Rb₂AgNbO₄ (Fddd) was studied in ML-r2SCAN+rVV10, where its average electron effective mass equals 0.64 mₑ.
Within ML-r2SCAN+rVV10, the ML Bi₂Se₃/ZrN(100) interface is found to have an unrelaxed work of separation W_sep of 1.71 J m⁻².
Within ML-DFT (r2SCAN), Rh6Ni (R-3) is found to have a formation energy from the elements of 0.05 eV atom⁻¹.
Ge3PIr28 (P21212) was studied in ML-DFT (r2SCAN), where its formation energy from the elements equals -0.03 eV atom⁻¹.
Within an ML model of a dielectric-dependent hybrid+SOC, the interface of KₓNa₁₋ₓNbO₃ (x = 0.5) with BaTiO₃, strained to Sr₀.₅Pb₀.₅SnO₃ (001) (remark: this method failed a lab check) is found to have an E_c(second layer) - E_c(first layer) of 0.33 eV.
Within ML-DFT (r2SCAN), HfZnPd₂ (P4/mmm) is found to have a shear modulus of 42.3 GPa.
Within ML-DFT (r2SCAN), HgSc₂S₄ (Fd-3m) is found to have an optical dielectric constant calculated with r2SCAN of 7.97.
Within an ML model of a dielectric-dependent hybrid+SOC, the interface of CaSnO₃ with La₀.₅Y₀.₅Al₀.₂₅Sc₀.₇₅O₃, strained to SrSn₀.₂₅Ti₀.₇₅O₃ (001) (remark: this method failed a lab check) is found to have an E_v(first layer) - E_v(second layer) of -0.88 eV.